Estimates, from a fitted model

# ML-estimated band gap [electron volts]; ML-estimated enthalpy of formation from the elements [eV/atom]
Ga1.64Fe0.36O3 = 2.99 -2.12
ZnBa2O2I2 = 4.30 -2.33
HgSnCdSe4 = 1.27 -0.45
ScPdSb0.92O0.08 = 0.28 -1.18
Mg2Si0.9Ge0.1 = 0.80 -0.24
Cs3PS3O13 = 6.94 -2.01
W2Ni3CaO9 = 2.74 -2.04
Na5La2Ga3Ge3Se16 = 2.40 -1.06